Estimates from a network trained on simulations for known or invented materials:

When a (1 0 0)-oriented Ra3Ca6La2As16 surface (space group C2/c) is calculated with ML-r2SCAN meta-GGA, the VBM depth below vacuum is 3.34 eV.